{"formula": "K4DyBi7O22", "sg": "R-3c", "xc": "ML-r²SCAN", "formation energy from the elements [eV/atom]": -1.3}
{"formula": "neodymium aluminate", "sg": "Pnma", "case": "(100) surface plane, from the bulk band edges", "xc": "ML-r²SCAN", "remark": "4f levels left out", "ionization potential [eV]": 6.9}
{"formula": "LaPt2Ge2", "sg": "I4/mmm", "xc": "ML-r²SCAN", "remark": "without LO-TO splitting", "top zone-centre optical mode [cm-1]": 221}
{"formula": "W(110) on YPO4(100) (zircon structure)", "xc": "ML-r²SCAN+rVV10", "remark": "this method failed a lab check", "W_sep [J/m2]": 1.0}
{"formula": "Ba4Cd3Se9", "sg": "P63/mcm", "case": "barium self-interstitial, under the most favorable growth conditions for the defect", "xc": "ML-r²SCAN+rVV10 with HSE06 band edges", "remark": "further charges may be stable", "E_form (EF at midgap) [eV]": 2.6}
{"formula": "Cs6AlSb3", "sg": "P63/mmc", "xc": "ML-r²SCAN", "effective mass of electrons [m_0]": 0.3}
{"formula": "LaHgO2Cl", "sg": "P21/m", "xc": "ML-r²SCAN", "effective mass of electrons [m_0]": 0.7}
{"formula": "CuZn2AlS4", "sg": "I-4", "xc": "ML-HSE", "estimated band-gap energy [eV]": 3.1}